Estimates, from a fitted model

# ML-estimated bandgap [electronvolts]
V0.2Ir1.8Se3: 0.58
CoBiSO: 0.82
K0.51Rb0.49SnI3: 1.71
Cs2SnI2.19Br3.81: 1.91
Ge3La3(Fe3O7)2: 1.64
CaMg1.7Zn0.3N2: 2.93
Nb3F8: 1.35
Pb1.2Sn1.8S4: 1.01
Mo0.08W0.92S1.44Se0.56: 1.92
hexagonal Bi3LaTeO9 (P6_3): 2.68
BaHg2O2Cl2: 3.00
MoS1.12O0.88: 1.88
ZrCs2FePdSe6: 0.79
Cs2AgBiBr3.44I2.56: 2.12
CaH4N2: 4.48
CuSiS: 1.63
H3As: 5.30
Be4B4Ag2O11: 4.39
Rb0.7K1.3CuO2: 1.56
KCl0.85Br0.15O4: 6.27
Tb2Zr2O7: 4.71
AgAlSeS: 2.88
HfPt0.08S1.92: 1.64
Li0.75Na0.25B3O5: 7.06
HRuCoO4: 1.06
P0.9S0.1: 1.48
Al0.75Ga0.25AgTe2: 1.91
BaY0.06Sc0.94CuS3: 2.09
Tl2CuC4N4: 2.96
F0.2Ir0.8Si3As3: 1.36
Ca2AsN3: 3.21
Si2S5: 3.33